Within ML-HSE06+SOC, InAs1−xSbx (x = 0.1875)/InAs, (110) orientation, at the in-plane lattice constant of InAs (remark: this method failed a lab check) is found to have a CBM of InAs relative to InAs0.8125Sb0.1875 of -0.1 eV.
Zn0.5Cd0.5S/GaAs on GaAs(110) was studied in ML-HSE06+SOC (remark: this method failed a lab check), where its CBM of GaAs relative to Zn0.5Cd0.5S equals 0.3 eV.
Within ML-HSE06+SOC, AlAs/Cd0.875Mg0.125S0.8125Se0.1875, (110) orientation, at the in-plane lattice constant of InAs0.6875P0.3125 (remark: this method failed a lab check) is found to have a CBM of Cd0.875Mg0.125S0.8125Se0.1875 relative to AlAs of -0.7 eV.
In0.3125Ga0.6875As/Al0.4375Ga0.5625As0.75Sb0.25 on ZnSe(110) was studied in ML-HSE06+SOC (remark: this method failed a lab check), where its CBM of Al0.4375Ga0.5625As0.75Sb0.25 relative to In0.3125Ga0.6875As equals 0.5 eV.
Within ML-HSE06+SOC, In0.9375Ga0.0625As0.75Sb0.25/AlAs1−xSbx (x = 0.75), (001) orientation, at the in-plane lattice constant of In0.875Al0.125As (remark: this method failed a lab check) is found to have a CBM of AlAs0.25Sb0.75 relative to In0.9375Ga0.0625As0.75Sb0.25 of 1.2 eV.
CdTe/CdxMg1−xTe (x = 0.5625), (110) orientation, at the in-plane lattice constant of CdTe was studied in ML-HSE06+SOC (remark: this method failed a lab check), where its CBM of Cd0.5625Mg0.4375Te relative to CdTe equals 0.4 eV.
Cd0.25Mg0.75S0.9375Se0.0625/Si1−xGex (x = 0.6875), (001) orientation, at the in-plane lattice constant of GaAs was studied in ML-HSE06+SOC (remark: this method failed a lab check), where its CBM of Si0.3125Ge0.6875 relative to Cd0.25Mg0.75S0.9375Se0.0625 equals -0.1 eV.
In0.875Ga0.125As/Cd0.25Mg0.75S on InP(001) was studied in ML-HSE06+SOC (remark: this method failed a lab check), where its CBM of Cd0.25Mg0.75S relative to In0.875Ga0.125As equals 1.0 eV.